ZnMg2Ca3Sb2As2 (#2) by ML-r2SCAN+rVV10 → effective mass of holes 0.40 m_0
HfBe2Ba2O6 (#166) by ML-r2SCAN+rVV10, averaged at 300 K → average effective mass of holes 1.64 m_0
C8H10MnSe4O6 (#14) by ML-r2SCAN+rVV10 → effective mass of holes 12.4 m_0
Ce3AsO4S3 (#55) by ML-DFT (r2SCAN) → effective mass of holes 46 m_0
ScBiSr2O5 (#115) by ML-DFT (r2SCAN) → effective mass of holes 0.84 m_0
SnUO4 (R-3m) by ML-r2SCAN+U → effective mass of holes 1.56 m_0
SnSi4O(AsO4)6 (C2/c) by ML-r2SCAN+rVV10, averaged at 300 K → average effective mass of holes 8.1 m_0
Rb5As3PtBr4Cl14 (#64) by ML-r2SCAN+rVV10 → effective mass of holes 1.91 m_0
Ga2ZnTeAs4 (#121) by ML-r2SCAN+rVV10 → effective mass of holes 0.40 m_0
K2S (Pnma) by ML-r2SCAN+rVV10 → effective mass of holes 3.7 m_0
La3Ca2Sb3O14 (#166) by ML-DFT (r2SCAN) → effective mass of holes 2.42 m_0
Ga4B2S9 (#92) by ML-r2SCAN+rVV10 → effective mass of holes 2.85 m_0
C12H15Cl2NO4 (#2) by ML-r2SCAN+rVV10 → effective mass of holes 11.2 m_0
HfAgGeO5 (#15) by ML-DFT (r2SCAN) → effective mass of holes 6.0 m_0
Nb2Sr2O7 (#2) by ML-DFT (r2SCAN) → effective mass of holes 10.7 m_0
GaNiIn3Te7 (#173) by ML-DFT (r2SCAN) → effective mass of holes 1.23 m_0